Surrogate-model predictions

Pd13Te3(100)/YPt3(100) was studied in surrogate r²SCAN+rVV10, where its work per unit area to separate the interface into two free surfaces equals 3.17 J/m^2.

Within surrogate r²SCAN+rVV10, HoRh(110)/wurtzite CuI(10-10) (remark: this method failed a lab check: work of separation) is found to have a work per unit area to separate the interface into two free surfaces of 1.42 J/m^2.

SrRuO3(010)/CoGa(110) was studied in surrogate r²SCAN+rVV10, where its work per unit area to separate the interface into two free surfaces equals 2.4 J/m^2.

FeRh(110)/CaTi2O4(010) was studied in surrogate r²SCAN+rVV10, where its work per unit area to separate the interface into two free surfaces equals 2.48 J/m^2.